Machine-learning estimates for materials that may not exist

| Compound | Space group | Method | Predicted bandgap [eV] |
|---|---|---|---|
| NiAgSn2Au3 | P4/mnc, no. 128 | ML-DFT (r2SCAN) | 0.0 |
| LaRuZn3 | Pm-3m, no. 221 | ML-DFT (r2SCAN) | 0.0 |